I-42d ZnSnP2(110) on P-4m2 Ga2AsP(100) [zincblende (110)] was studied in ML-r²SCAN+rVV10 (remark: this method failed a lab check), where its interfacial work of separation equals 2.06 J/m2.
Within ML-r²SCAN+rVV10, hexagonal BN(0001) on a rhombohedral Al₂O₃(0001) substrate, fit 2 (remark: this method failed a lab check) is found to have an interfacial work of separation of 0.50 J/m2.